Estimated by a model fitted to DFT

- monoclinic HfO2 (P21/c), Ag on Hf's site next to Si on Hf's site: ML-HSE06 E_bind ((Ag_Hf-Si_Hf)[4−] formed from Ag_Hf[3−] + Si_Hf[−], isolated defects minus complex) 0.28 eV
- elemental silicon (Si), palladium at a substitutional site neighboring an interstitial beryllium atom: surrogate HSE06 E_bind ((Pd_Si-Be_i)[0] formed from Pd_Si[0] + Be_i[0], isolated defects minus complex) 1.17 eV
- alpha-Al2O3 (R-3c), Ti on Al's site next to interstitial F: ML-estimated HSE06 E_bind (E_F at the CBM, isolated defects minus complex) 0.06 eV
- 3C-SiC (F-43m), Cl on C's site next to Cl on C's site: ML-estimated HSE06 E_bind ((Cl_C-Cl_C)[+] formed from Cl_C[+] + Cl_C[+] + e⁻, isolated defects minus complex) 0.45 eV
- quartz (silicon(IV) oxide) (P3_221, trigonal), lithium dopant on a silicon site neighboring a tin dopant on a silicon site: surrogate HSE06 E_bind ((Li_Si-Sn_Si)[−] formed from Li_Si[−] + Sn_Si[0], isolated defects minus complex) 1.25 eV
- gallium mononitride (GaN), cadmium dopant on a gallium site neighboring an interstitial cobalt atom: ML-estimated HSE06 E_bind ((Cd_Ga-Co_i)[+] formed from Cd_Ga[−] + Co_i[2+], isolated defects minus complex) 1.3 eV
- aluminium nitride (AlN), niobium dopant on an aluminum site neighboring a tin dopant on an aluminum site: ML-HSE06 E_bind (neutral pair from neutral constituents, isolated defects minus complex) 0.96 eV